Estimates, from a fitted model

For each compound: ML-estimated lattice parameter a [Å]; ML-estimated Debye temperature Θ_D [K]
GeNiSm [#129]: 4.204 286
ordered ZnSe2.5S0.5P [#148]: 6.84 201
HgBa1.25Ca0.75CuO4.07 [P4/mmm]: 3.976 278
AsCd3P [#142]: 9.60 203
Ir3LaTa [#194]: 6.48 233
Ag3Co2F12Li3 [#230]: 8.91 291
Sm0.8Y1.2O3 [Ia-3]: 11.11 429
GeReTi [#189]: 6.71 390
Ba21Si40 [P31m]: 5.466 306
LaGeNdO5 [P31]: 8.14 391
CaCuO5Sm2 [#127]: 6.52 417
B3Ca3LuO9 [#185]: 9.66 497
I7Ni8 [#198]: 6.121 167
SbSe [Fm-3m]: 5.098 182
Gd2ILuO4 [#123]: 4.059 271
Be2F7K2Li [#113]: 7.67 360
As2LiSrZn [#164]: 4.310 309
CoGa9Ge2Nd2 [#129]: 5.037 288
ScSi4BrO10 [P6222]: 9.25 479
LuZr12 [I4/mmm]: 6.95 259
Ho3NZr [#221]: 4.579 282
DyAl1.98Ge0.02Pt5 [#139]: 4.028 281
In0.73Ga0.27As [F-43m]: 5.981 260
Cl3IrTe6 [#167]: 15.41 162
CaMg3 [R-3m]: 6.62 373
As4CuGaS8 [#216]: 9.63 244
Al2PtY [#225]: 7.05 338
Be2LaRh2 [#129]: 4.498 278
LiRe0.85Ir0.15F6 [R-3]: 6.38 237
Ge4Hf3Pt4 [#121]: 7.11 264
Ba2NiGe2O7 [P-421m]: 8.11 364
Cl3CuNa [#221]: 6.209 194